Surrogate-model predictions

[ML-predicted r²SCAN+rVV10] Fm-3m BaO(100) on Pnma NaMgF3(101): work of separation = 1.55 J/m²
[ML-predicted r²SCAN+rVV10] Pd4Se(001)/MnIr(112): work of separation = 3.98 J/m²
[ML-predicted r²SCAN+rVV10] Ag3Sn(021)/SrCaGe(101) (remark: this method failed a lab check: work of separation): work of separation = 1.58 J/m²
[ML-predicted r²SCAN+rVV10] Pnma PdSi(011) on Cmc21 Si2N2O(100) (remark: this method failed a lab check: work of separation): work of separation = 2.41 J/m²